Task: estimate the ML-DFT-r2SCAN result for rhombohedral SrCa$_{2}$(PO$_{4}$)$_{2}$ (R$\bar{3}$m, no. 166).
Answer: vibrational free energy (600 K) -25 meV/atom